Ti(0001)/SrTa₄O₁₁(101̄2) stack | ML-r2SCAN+rVV10 with HSE06 band edges (remark: this method failed a lab check) | ΦBn: 0.59 eV
HfSi(001)/NaAlF₄(010) stack | ML-r2SCAN+rVV10 with HSE06 band edges (remark: this method failed a lab check) | ΦBn: 1.93 eV
Fm-3m TiC(100) on P3221 SiO2(01-11) | ML-r2SCAN+rVV10 with HSE06 band edges (remark: this method failed a lab check) | ΦBn: 4.04 eV
I4/m Ti5Te4(110) on Im-3 IrP3(110) | ML-r2SCAN+rVV10 with HSE06 band edges (remark: this method failed a lab check) | ΦBn: 1.08 eV
LaCu₂(101̄1)/monoclinic HfO₂(111̄) stack | ML-r2SCAN+rVV10 with HSE06 band edges (remark: this method failed a lab check) | ΦBn: 1.21 eV
I-4 Zr3Te(110) on F-43m ZnSe(110) | ML-r2SCAN+rVV10 with HSE06 band edges (remark: this method failed a lab check) | ΦBn: 0.53 eV
PdTe(0001)/PtF₄(110) stack | ML-r2SCAN+rVV10 with HSE06 band edges (remark: this method failed a lab check) | ΦBn: 1.25 eV
Pt(100)/AlSb(111)B stack, lattice match 3 | ML-r2SCAN+rVV10 with HSE06 band edges (remark: this method failed a lab check) | ΦBn: 1.18 eV
α-W(100)/InSe(0001) [P6₃/mmc] stack | ML-r2SCAN+rVV10 with HSE06 band edges (remark: this method failed a lab check) | ΦBn: 0.67 eV
RuAl(100)/MgMoO₄(110) stack | ML-r2SCAN+rVV10 with HSE06 band edges (remark: this method failed a lab check) | ΦBn: 1.20 eV
P4/mmm FePd(100) on F-43m AlAs(110) | ML-r2SCAN+rVV10 with HSE06 band edges (remark: this method failed a lab check) | ΦBn: 0.89 eV
Fm-3m Rh2P(100) on I-42d CuPN2(110), fit 2 | ML-r2SCAN+rVV10 with HSE06 band edges (remark: this method failed a lab check) | ΦBn: 2.19 eV
P63/mmc Tl(0001) on Pca21 CoAsS(010) | ML-r2SCAN+rVV10 with HSE06 band edges (remark: this method failed a lab check) | ΦBn: 0.76 eV
Nb₃Au(111)/Cu₂SiS₃(010) stack | ML-r2SCAN+rVV10 with HSE06 band edges (remark: this method failed a lab check) | ΦBn: 1.38 eV
ScAs(100)/Ca₃AsN(100) stack | ML-r2SCAN+rVV10 with HSE06 band edges (remark: this method failed a lab check) | ΦBn: 1.67 eV
PdTe₂(0001)/InNbO₄(110) stack | ML-r2SCAN+rVV10 with HSE06 band edges (remark: this method failed a lab check) | ΦBn: 1.91 eV
TiB(101)/YNiSb(100) stack | ML-r2SCAN+rVV10 with HSE06 band edges (remark: this method failed a lab check) | ΦBn: 0.16 eV
TaO₂(100)/SrSe(100) stack | ML-r2SCAN+rVV10 with HSE06 band edges (remark: this method failed a lab check) | ΦBn: 1.05 eV
Pt₅Se₄(001)/GeSb₂Te₄(0001) stack | ML-r2SCAN+rVV10 with HSE06 band edges (remark: this method failed a lab check) | ΦBn: 0.21 eV
Ta(110)/ZnIn₂Se₄(100) stack | ML-r2SCAN+rVV10 with HSE06 band edges (remark: this method failed a lab check) | ΦBn: 0.58 eV
Ru(0001)/CaPtO₃(110) stack | ML-r2SCAN+rVV10 with HSE06 band edges (remark: this method failed a lab check) | ΦBn: 2.10 eV
Pnma Nb2C(100) on Fm-3m LaN(100) | ML-r2SCAN+rVV10 with HSE06 band edges (remark: this method failed a lab check) | ΦBn: -0.52 eV
Nb₂AlC(0001)/cubic SrZrO₃(100) stack | ML-r2SCAN+rVV10 with HSE06 band edges (remark: this method failed a lab check) | ΦBn: 0.97 eV
I41md TaAs(001) on R-3c InF3(0001) | ML-r2SCAN+rVV10 with HSE06 band edges (remark: this method failed a lab check) | ΦBn: 0.24 eV